Estimated by a model fitted to DFT

## monoclinic HfO2, nearest-neighbor pair of B in place of one Hf atom and As replacing a Hf atom
surrogate HSE06 results
remark: shallow levels aren't counted
distance of the 0/-2 level below the conduction band: 2.22 eV